Surrogate-model predictions

compound & space group & case & functional & remark & result \\
\hline
zinc-blende SiGe & - & first-neighbour pair formed by the Au-on-Si substitution and O at a site normally held by Si, an ordered alloy & ML-HSE06 & shallow levels aren't counted & ε(0/-1) referenced to the valence band edge 0.65 eV \\
silicon & - & Pd on Si's site next to interstitial Cu & ML-estimated HSE06 & - & binding energy (positive if they attract) (between neutral defects) 1.05 eV \\
3C-SiC & - & nearest-neighbour pair of the Mg_C substitutional defect and the In_Si substitutional defect & surrogate HSE06 & shallow levels aren't counted & ε(+3/+2) above the valence band maximum 0.01 eV \\
α-Al2O3 & - & Br_O-Be_i complex & estimated HSE06 & shallow levels aren't counted & position of the +1/-1 level above the VBM 7.35 eV \\
wurtzite AlN & - & nearest-neighbor pair of substitutional zirconium on the aluminum sublattice and a tellurium atom occupying a nitrogen site & ML-predicted HSE06 & - & Fermi-level-dependent binding energy at the conduction band's bottom 1.52 eV \\
fluorite CaF2 & - & 1NN complex of the Ti_Ca substitutional defect with La at a site normally held by Ca & ML-HSE06 & shallow levels aren't counted & thermodynamic charge transition level (0/-1) from the valence band 9.02 eV \\
C & Fd-3m & Mg migration by the interstitial mechanism, diamond-cubic, charge 0 & ML-r2SCAN & - & migration barrier 1.89 eV \\
monoclinic HfO2 & - & nearest-neighbour pair of the Sn-on-Hf substitution and an extra Mn atom between lattice sites & estimated HSE06 & shallow levels aren't counted & E_C − ε(+3/+2) 3.67 eV \\
sinoite (Si2N2O) & - & I at an O site next to W replacing a Si atom & ML-estimated HSE06 & - & binding energy (positive if they attract) (Fermi level at the conduction band's bottom) 0.48 eV \\
zinc-blende BAs & - & Be interstitial in the +2 charge state & estimated r2SCAN & - & hopping barrier for long-range diffusion 1.05 eV \\
rhombohedral TaLiO3 & R3c & vanadium hopping between interstitial positions, rhombohedral, q = 0 & estimated r²SCAN & - & migration barrier 1.56 eV \\
α-quartz SiO2 & P3221 & Nb on Si's site next to Se on O's site & estimated HSE06 & shallow levels aren't counted & transition level above valence band (+3/+2) 0.44 eV \\
InGaZnO4 & P2/m & nearest-neighbor pair of yttrium in place of one gallium atom and substitutional hafnium on the gallium sublattice, an ordered alloy & ML-predicted HSE06 & - & binding energy of the +1 complex 0.16 eV \\
zinc-blende InP & - & 0 state of interstitially diffusing Ni & estimated HSE06 & - & long-range migration barrier 0.72 eV \\
bixbyite Y2O3 & - & Mn on interstitial sites [+1] & ML-predicted r2SCAN & - & activation energy for migration 0.78 eV \\
bixbyite In2O3 & - & As_O-Mo_In pair & ML-predicted HSE06 & - & binding energy evaluated at the host's own trapped hole's level -3.62 eV \\
bulk hexagonal BN & - & Be in place of one B atom next to substitutional Ga on the B sublattice & ML-HSE06 & - & neutral binding energy 0.46 eV \\
rock-salt MgO & - & Sc interstitial, q = +3 & ML-HSE06 & - & migration enthalpy 2.11 eV \\
zinc-blende GaAs & - & As monovacancy directly beside interstitial Cr & ML-predicted HSE06 & shallow levels aren't counted & +1/0 level, VBM-referenced 0.63 eV \\
wurtzite GaN & - & one H atom in an interstitial position paired with Cu at an interstitial site at nearest-neighbour distance & estimated HSE06 & shallow levels aren't counted & (+2/0) level measured from the valence band maximum 2.14 eV \\
monoclinic ZrO2 & P21/c & In on Zr's site next to Y on Zr's site & ML-estimated HSE06 & - & binding energy (positive if they attract) (In_Zr(-1) + Y_Zr(-1) → In_Zr–Y_Zr(-2)) -0.12 eV \\
HfZrO4 & Pc & mobile interstitial Fe, q = +3, ordered ferroelectric & ML-estimated r2SCAN & - & kinetic barrier to long-range diffusion 2.52 eV \\
zinc-blende GaP & F-43m & Ta on Ga's site next to Ta on Ga's site & ML-predicted HSE06 & - & fixed-charge binding energy for Ta_Ga(+1) + Ta_Ga(+1) → Ta_Ga–Ta_Ga(+2) 0.16 eV \\
wurtzite ZnO & - & single Hf atom replacing Zn with substitutional La on the Zn site as its nearest neighbour & estimated HSE06 & - & binding energy for all-neutral constituents -0.55 eV \\